Within ML-DFT (r2SCAN), orthorhombic AlSc2 in Cmcm is found to have a rms Fermi velocity of 3.03 ×10⁵ m/s. Within ML-DFT (r2SCAN), hexagonal InAgY in P63/mmc is found to have a rms Fermi velocity of 6.41 ×10⁵ m/s. SiPd2CuAu in P21/m was studied in ML-DFT (r2SCAN), where its rms Fermi velocity equals 6.86 ×10⁵ m/s. rhombohedral Rh4Pd5Ir5Hf2 in R3m was studied in ML-DFT (r2SCAN), where its rms Fermi velocity equals 3.34 ×10⁵ m/s.